Surrogate-model predictions

The 1NN complex of the Ag_Hf substitutional defect with Sc occupying one Hf site in monoclinic HfO2 (P21/c) was studied in ML-predicted HSE06 (remark: shallow levels aren't counted), where its transition level for -3/-4 relative to the VBM equals 2.34 eV.
Within ML-estimated HSE06, Sc on C's site next to Te on Si's site in 4H-SiC (P63mc) (remark: shallow levels aren't counted) is found to have a transition level for 0/-1 relative to the VBM of 2.79 eV.
Within surrogate HSE06, a complex of Sc substituting for Al and substitutional Ti on the Al sublattice in θ-Al2O3 (C2/m) is found to have an energy gain upon Sc_Al(0) + Ti_Al(+1) → Sc_Al–Ti_Al(+1) of 0.09 eV.